Ce6Ti12SeS2N3 (C2/m, No. 12) was studied in ML-r2SCAN, where its estimated band gap equals 0.00 eV.